## crystalline Zr$_3$NbN$_4$ on an amorphous HfO$_2$ substrate, interfacial oxygen 4.5 nm⁻²
ML-DFT (r2SCAN) results
remark: a learned potential made the glass; this method failed a lab check
EWF: 4.34 eV

## bilayer of In$_2$BiO$_2$
ML-r2SCAN+rVV10 results
remark: this method failed a lab check
work of separation: 0.397 J/m2